Crystal & Functional & Remark & Predicted Tauc gap [eV] \\
\hline
non-crystalline Ge32Si13Te55 & ML-r2SCAN with HSE06's shift & a learned potential made the glass; this method failed a lab check & 0.61 \\
non-crystalline 28.2B2O3–53.8SiO2–17.9TiO2 (mol%) & ML-r2SCAN with HSE06's shift & a learned potential made the glass; this method failed a lab check & 5.05 \\